Surrogate-model predictions

ML-estimated HSE06 run on α-quartz silicon(IV) oxide (No. 154), pair made of Cd on the Si site and Re on the Si site (remark: shallow levels aren't counted) finished: (1−/2−) double acceptor level above the valence band = 6.15 eV
estimated HSE06 run on 4H-carborundum, pair made of F in an interstitial position and K in an interstitial position (remark: shallow levels aren't counted) finished: (2+/0) transition level above the valence band = 0.55 eV
ML-predicted HSE06 run on rhombohedral LaAlO3 (R-3c), Sr on Al's site next to Y on Al's site (remark: shallow levels aren't counted) finished: (1+/0) donor level above the valence band = 0.69 eV
surrogate HSE06 run on m-hafnium dioxide, pair made of Cr in an interstitial position and Na in an interstitial position finished: binding energy (Fermi level at the host's own trapped hole's level, isolated defects minus complex) = -0.58 eV
estimated HSE06 run on zinc monoxide (ZnO), pair made of As on the O site and N on the O site (remark: shallow levels aren't counted) finished: (3+/2+) triple donor level above the valence band = 0.35 eV
surrogate HSE06 run on beta-trisilicon tetranitride, pair made of Hf on the Si site and P on the Si site (remark: shallow levels aren't counted) finished: (1+/1−) transition level above the valence band = 3.63 eV
surrogate r²SCAN run on tungsten(IV) selenide (WSe2) (No. 194), Ta interstitial migration, bulk 2H, triply positive finished: migration barrier = 1.68 eV
ML-predicted HSE06 run on elemental silicon (Si), pair made of Ni in an interstitial position and vanadium in an interstitial position finished: binding energy (E_F at the CBM, isolated defects minus complex) = 0.42 eV
estimated HSE06 run on monoclinic zirconium oxide, pair made of Al on the Zr site and K in an interstitial position (remark: shallow levels aren't counted) finished: (1+/0) donor level below the conduction band = 4.53 eV
ML-predicted HSE06 run on ordered Hf0.5Zr0.5O2 (No. 7), pair made of a Hf-on-O antisite and a vacancy on the Zr sublattice, alloy with ordered site occupancy finished: binding energy ((Hf_{O}–V_{Zr}) (q = +4) formed from Hf_{O} (q = +6) + V_{Zr} (q = -2), isolated defects minus complex) = 6.77 eV
ML-predicted r²SCAN run on carbon (C) (No. 227), Zr interstitial migration, diamond-cubic, singly positive finished: migration barrier = 2.4 eV
surrogate r²SCAN run on zinc telluride (ZnTe), Co interstitial migration, net charge 0 finished: migration barrier = 0.29 eV
ML-estimated HSE06 run on zinc-blende InP (F-43m), C on P's site next to Ta on In's site finished: binding energy (E_F at midgap, isolated defects minus complex) = 0.78 eV
ML-HSE06 run on wurtzite AlN (P63mc), Mn on Al's site next to a vacancy of N finished: binding energy ((Mn_{Al}–V_{N}) (q = +1) formed from Mn_{Al} (q = 0) + V_{N} (q = +1), isolated defects minus complex) = 0.96 eV
ML-HSE06 run on scandium(III) oxide (Sc2O3) (No. 206), W interstitial migration, bixbyite, singly positive finished: migration barrier = 2.19 eV
ML-predicted HSE06 run on tetragonal rutile tin(IV) oxide, pair made of Be on the Sn site and H in an interstitial position (remark: shallow levels aren't counted) finished: (0/1−) acceptor level above the valence band = 1 eV
surrogate r²SCAN run on aluminium oxide (Al2O3) (No. 12), diffusion of Al-site W via Al vacancies, θ-phase, net charge 0 finished: migration barrier = 3.04 eV
ML-predicted HSE06 run on zinc-blende Si0.5Ge0.5, pair made of Sb on the Si site and K in an interstitial position, alloy with ordered site occupancy finished: binding energy ((Sb_{Si}–K_{i}) (q = +2) formed from Sb_{Si} (q = +1) + K_{i} (q = +1), isolated defects minus complex) = -0.27 eV
surrogate HSE06 run on tetragonal strontium titanium oxide (No. 140), pair made of Ga on the Sr site and Zr on the Sr site (remark: shallow levels aren't counted) finished: (0/1−) acceptor level above the valence band = 3.39 eV
ML-predicted HSE06 run on germanium oxide (GeO2) (No. 136), diffusion of O-site C via O vacancies, rutile, net charge 0 finished: migration barrier = 2.9 eV
ML-predicted HSE06 run on gallium mononitride (GaN), pair made of Sr on the Ga site and Y on the Ga site (remark: shallow levels aren't counted) finished: (0/1−) acceptor level below the conduction band = 2.49 eV